Surrogate-model predictions

* V3Ge(110) on top of Na2Se(110): ML-r2SCAN+rVV10 (remark: this method failed a lab check: work of separation) W_sep 1.5 J/m^2
* Pmmn TaNi3(010) on Pnma YF3(010): ML-r2SCAN+rVV10 (remark: this method failed a lab check: work of separation) W_sep 0.9 J/m^2
* GaSb(100) on top of LiBr(100): ML-r2SCAN+rVV10 W_sep 0.2 J/m^2
* C2/c Ta6S(001) on P2/c ScTaO4(010): ML-r2SCAN+rVV10 (remark: this method failed a lab check: work of separation) W_sep 1.9 J/m^2
* MoGe2(100) on top of Zr3GeO8(001): ML-r2SCAN+rVV10 (remark: this method failed a lab check: work of separation) W_sep 1 J/m^2
* Pd(111) on top of α-MoB-type MoB(110): ML-r2SCAN+rVV10 (remark: this method has passed no lab check, and failed one on pairs that react) W_sep 4 J/m^2
* MoGe2(101) on top of Ti(0001): ML-r2SCAN+rVV10 W_sep 4.3 J/m^2
* Pm-3m LaCd(100) on Pnma TiB(001): ML-r2SCAN+rVV10 W_sep 2.7 J/m^2
* Pm-3n V3Si(110) on Pm-3m LaSn3(100): ML-r2SCAN+rVV10 W_sep 3.1 J/m^2
* Fm-3m ScSb(100) on Cmc21 Sr2Nb2O7(010): ML-r2SCAN+rVV10 (remark: this method failed a lab check: work of separation) W_sep 0.5 J/m^2
* CuAu3(110) on top of Ag(111): ML-r2SCAN+rVV10 W_sep 2.3 J/m^2
* Pd2B(010) on top of W2C(101): ML-r2SCAN+rVV10 W_sep 3.5 J/m^2
* CaAg(010) on top of RuB2(001): ML-r2SCAN+rVV10 W_sep 2.9 J/m^2
* Pt(110) on top of AgCd2GaS4(100): ML-r2SCAN+rVV10 (remark: this method failed a lab check: work of separation) W_sep 2.1 J/m^2
* CuZn(110) on top of fluorite-type ThO2(111): ML-r2SCAN+rVV10 (remark: this method failed a lab check: a work of adhesion's change between two substrates) W_sep 0.8 J/m^2
* ZrRu(111) on top of SmSI(0001): ML-r2SCAN+rVV10 (remark: this method failed a lab check: work of separation) W_sep 1.2 J/m^2
* TiSi2(010) (Cmcm) on top of ferroelectric orthorhombic ZrO2(100): ML-r2SCAN+rVV10 (remark: this method failed a lab check: work of separation) W_sep 2.4 J/m^2
* ZnIn2Te4(100) on top of AlP(100): ML-r2SCAN+rVV10 W_sep 1.4 J/m^2
* Co2MnGa(110) on top of CaGeN2(001): ML-r2SCAN+rVV10 (remark: this method failed a lab check: work of separation) W_sep 2.4 J/m^2
* LiZn(111) on top of Ba2Bi2O5(10-1): ML-r2SCAN+rVV10 (remark: this method failed a lab check: work of separation) W_sep 1.1 J/m^2
* ZrRu(110) on top of AgAlTe2(103): ML-r2SCAN+rVV10 (remark: this method failed a lab check: work of separation) W_sep 2.2 J/m^2
* KBr(100) on top of triclinic HfZrO4(110) [baddeleyite (110)]: ML-r2SCAN+rVV10 W_sep 0.6 J/m^2
* Ir(001) on top of calcium hexaboride-type YB6(111): ML-r2SCAN+rVV10 (remark: this method has passed no lab check, and failed one on pairs that react) W_sep 3.9 J/m^2
* Pm-3m TbHg(110) on Pnma MoGe2(001): ML-r2SCAN+rVV10 W_sep 2.8 J/m^2
* Mg(0001) on top of K2Te(111): ML-r2SCAN+rVV10 (remark: this method failed a lab check: work of separation) W_sep 0.2 J/m^2
* FeAl3Si2(001) on top of LiRhO2(10-14): ML-r2SCAN+rVV10 (remark: this method failed a lab check: work of separation) W_sep 3.4 J/m^2
* Re(0001) on top of Zr2Si(101): ML-r2SCAN+rVV10 W_sep 4 J/m^2
* PrMg(110) on top of SiGe(110): ML-r2SCAN+rVV10 (remark: this method failed a lab check: work of separation) W_sep 2.7 J/m^2
* NbPd3(112) on top of HfRu(100): ML-r2SCAN+rVV10 W_sep 4.3 J/m^2
* Ag2O(110) on top of InGaAs2(100) [zincblende (110)]: ML-r2SCAN+rVV10 W_sep 1.4 J/m^2
* I4/m Ti5Te4(110) on P63mc CdSe(11-20): ML-r2SCAN+rVV10 (remark: this method failed a lab check: work of separation) W_sep 0.3 J/m^2
* PtGe2(110) on top of Ba2Bi2O5(10-1): ML-r2SCAN+rVV10 (remark: this method failed a lab check: work of separation) W_sep 0.6 J/m^2